These calculated values have been blurred a little, so none is exact

At the approximate HSE06 level, a gallium vacancy defect complexed with arsenic on the gallium site in GaAs (remark: As_Ga–v_Ga(+1) can rearrange into a lower defect; As_Ga–v_Ga can rearrange into a lower defect) shows a transition level ε(0/+) measured from the VBM of 0.21 eV.
At the approximate HSE06 level, a nitrogen substitutional on oxygen complexed with a germanium substitutional on silicon in α-quartz SiO$_{2}$ in #154 shows a transition level ε(0/+) measured from the VBM of 1.03 eV.
At the approximate HSE06 level, Y on Hf's site next to interstitial F in monoclinic HfO2 in P21/c (remark: the host may rearrange around Y_Hf–F_i(-1); Y_Hf–F_i can rearrange into a lower defect) shows a transition level ε(2-/-) measured from the VBM of 1.28 eV.
According to approximate HSE06, a boron vacancy defect in h-BN in #194 (remark: v_B(-3) may not be converged; v_B can rearrange into a lower defect) has a transition level ε(3-/2-) measured from the VBM of 4.66 eV.
At the approximate HSE06 level, a nitrogen substitutional on oxygen complexed with a carbon substitutional on oxygen in alpha-Al$_{2}$O$_{3}$ in #167 shows a transition level ε(3-/2-) measured from the VBM of 5.22 eV.
According to approximate HSE06, P on Ge's site next to P on Ge's site in α-quartz GeO2 in P3121 (remark: the host may rearrange around P_Ge–P_Ge(0)) has a transition level ε(0/2+) measured from the VBM of 4.6 eV.
At the approximate HSE06 level, a nitrogen substitutional on sulfur complexed with a nitrogen substitutional on sulfur in molybdenite (MoS$_{2}$) in #194 (remark: N_S–N_S(-2) has its parts in two layers) shows a transition level ε(2-/0) measured from the VBM of 0.34 eV.
At the approximate HSE06 level, interstitial nitrogen complexed with an antimony substitutional in Si shows a transition level ε(0/+) measured from the VBM of 0.52 eV.
According to approximate HSE06, a silicon substitutional on hafnium in HfZrO$_{4}$ in #7 (chemically ordered alloy) has a transition level ε(0/+) measured from the VBM of 1.36 eV.
At the approximate HSE06 level, an oxygen self-interstitial complexed with a fluorine substitutional on oxygen in hexagonal La$_{2}$O$_{3}$ in #164 (remark: the host may rearrange around F_O–O_i(+1); F_O–O_i(-1) has rearranged away from the named sites) shows a transition level ε(-/+) measured from the VBM of 2.12 eV.
According to approximate HSE06, carbon on the silicon site complexed with an aluminum substitutional on silicon in 3C-SiC in #216 has a transition level ε(-/0) measured from the VBM of 0.5 eV.
At the approximate HSE06 level, interstitial oxygen complexed with a silicon vacancy defect in β-Si$_{3}$N$_{4}$ (remark: v_Si–O_i(-4) may not be converged; v_Si–O_i can rearrange into a lower defect) shows a transition level ε(4-/3-) measured from the VBM of 3.28 eV.
According to approximate HSE06, interstitial hydrogen complexed with a chlorine substitutional on oxygen in monoclinic ZrO$_{2}$ in #14 has a transition level ε(0/2+) measured from the VBM of 3.41 eV.
According to approximate HSE06, a zinc substitutional on indium complexed with a nitrogen substitutional on oxygen in cubic In$_{2}$O$_{3}$ has a transition level ε(3+/4+) measured from the VBM of 0.85 eV.
According to approximate HSE06, a hafnium substitutional on aluminum complexed with a hafnium substitutional on aluminum in AlN has a transition level ε(-/0) measured from the VBM of 4.79 eV.
According to approximate HSE06, a tin substitutional on indium complexed with a sulfur substitutional on phosphorus in InP has a transition level ε(0/2+) measured from the VBM of 1.29 eV.
At the approximate HSE06 level, Zn on Ga's site next to a vacancy of Sb in zinc-blende GaSb in F-43m shows a transition level ε(0/2+) measured from the VBM of 0.44 eV.
At the approximate HSE06 level, a strontium substitutional on lanthanum complexed with a silicon substitutional on aluminum in rhombohedral LaAlO$_{3}$ shows a transition level ε(0/+) measured from the VBM of -0.04 eV.
According to approximate HSE06, an oxygen substitutional on nitrogen complexed with a manganese substitutional on gallium in GaN has a transition level ε(+/2+) measured from the VBM of 0.47 eV.
According to approximate HSE06, an indium substitutional on tin complexed with a fluorine substitutional on oxygen in rutile SnO$_{2}$ has a transition level ε(0/+) measured from the VBM of 0.52 eV.
At the approximate HSE06 level, Al on Si's site next to Y on Hf's site in HfSiO4 in I41/amd (remark: the host may rearrange around Al_Si–Y_Hf(+1)) shows a transition level ε(-/+) measured from the VBM of 0.84 eV.
At the approximate HSE06 level, an oxygen self-interstitial complexed with an aluminum substitutional on gallium in beta-Ga$_{2}$O$_{3}$ in #12 shows a transition level ε(2-/0) measured from the VBM of 3.17 eV.
At the approximate HSE06 level, Re on W's site in 2H-WS2 in P63/mmc (remark: the donor level of Re_W is probably too deep) shows a transition level ε(0/+) measured from the VBM of 1.33 eV.
At the approximate HSE06 level, a fluorine–calcium divacancy in cubic CaF$_{2}$ (remark: the host may rearrange around v_Ca–v_F(+2); a lower state of v_Ca–v_F(+2) may be missing; the host may rearrange around v_Ca–v_F(+1)) shows a transition level ε(+/2+) measured from the VBM of 1.14 eV.